compound	space group	system	functional	result
Mn₅HPtF₁₁	No. 1	-	ML-r²SCAN+U	maximum local moment m_max 4.3 μB
KYGe₂Br₈	No. 2	-	ML-r²SCAN+rVV10	frequency of the uppermost LO branch as q → 0 241 1/cm
CaC₆O₄N₈H₄	No. 25	-	ML-r²SCAN+rVV10 shifted to the HSE06 gap	birefringence Δn at 589 nm 0.40
ScCuO₃ (scandium copper oxide)	No. 57	(100)-oriented surface	ML-r2SCAN meta-GGA	estimated band gap at the surface 0.74 eV
intermetallic Ta₂Ru	No. 164	-	ML-r2SCAN meta-GGA	average volume per atom 16.5 Å3/atom
Rb₃AcBi₂S₆ (rubidium actinium bismuth sulfide)	No. 12	-	ML-r²SCAN + spin-orbit coupling	valence-band spin splitting 0.00 meV
Cs₄GeO₄	No. 137	-	ML-r²SCAN + spin-orbit coupling	SOC-induced conduction-band spin splitting 0.0 meV
Sc5Sb4S	I4/m	-	ML-r²SCAN+rVV10	vibrational free energy at 100 K 26.4 meV atom⁻¹
Ce3Pd11B4	P6/mmm	-	ML-r2SCAN meta-GGA	abs(P(EF)) 11.6 %
Fm-3m NiSi2(111) on P6/mmm LaCu2(10-11)	-	-	ML-r²SCAN+rVV10	CPD 1.55 eV
TmCo2B2C	I4/mmm	-	ML-r2SCAN meta-GGA	gravimetric heat capacity at constant volume (298 K) 0.344 kJ/(kg K)
BaAlF₅ (barium aluminum fluoride)	No. 15	-	ML-r2SCAN meta-GGA	estimated volumetric deformation potential of the energy gap -5.45 eV
La₅ScO₆ (lanthanum scandium oxide)	No. 65	-	ML-r2SCAN meta-GGA	width of the photon-energy range with hyperbolic dispersion 0.000 eV
BiGaS₃ (bismuth gallium sulfide)	No. 40	(001)-oriented surface, from the bulk band edges	ML-r2SCAN meta-GGA	E_vac − E_CBM 4.38 eV
KCo(SO₄)₂	No. 2	-	ML-r²SCAN+U	saturation magnetic polarisation Js 0.006 T
SrAgYTe₂Se	No. 63	-	ML-r²SCAN+rVV10	estimated volumetric deformation potential of the energy gap 2.50 eV
ErMn₂Ni₃₂As₄ (erbium manganese nickel arsenide)	No. 69	-	ML-r2SCAN meta-GGA	average acoustic velocity 3.34 km/s
Pnma LaYO3(100) on Fm-3m NaH(100)	-	-	ML-r²SCAN+rVV10	interface dipole (ID) 0.74 eV
YBiPuO₆ (yttrium bismuth plutonium oxide)	No. 163	-	ML-r2SCAN meta-GGA	θCW 18 K
intermetallic Ca₂Ag₇Ga₃	No. 10	-	ML-r2SCAN meta-GGA	average interband dielectric loss factor ε″ over the 800–2500 nm band 36.1
Cs₃As (cesium arsenide)	No. 194	-	ML-r²SCAN+rVV10 shifted to the HSE06 gap	index of refraction at 589 nm for light polarized perpendicular to the c-axis 2.26
Sc₃₅Nb₃As₂Pd₁₄Pt₇	No. 140	-	ML-r2SCAN meta-GGA	elastic tensor component C11 155 GPa
ZrGeSiO6	P312	-	ML-r2SCAN meta-GGA	shear sound velocity 5.05 km/s
Ca₂RuO₄ (calcium ruthenium oxide)	No. 139	-	ML-r2SCAN meta-GGA	θCW 630 K